{"compound": "triclinic Se4 Si1 Tl2", "space_group": "P-1, triclinic", "method": "ML-r²SCAN+rVV10", "Young modulus [GPa]": 22.0}